Estimates, from a fitted model

# ML-estimated elastic stiffness constant C13 [GPa]; ML-estimated highest zone-centre phonon frequency [cm⁻¹]; ML-estimated formation enthalpy [eV per atom]; ML-estimated bulk modulus B [GPa]
aluminum vanadate: 86 1017 -2.8 120
Pr3NdTa4O16: 112 821 -3.5 157
CeHg2Br5: 14.8 208 -1.4 20.1
zinc hydride: 16.4 1785 0.04 23.2
CeBrO: 27.3 407 -3.3 53
ScC2: 33.4 1642 -0.29 125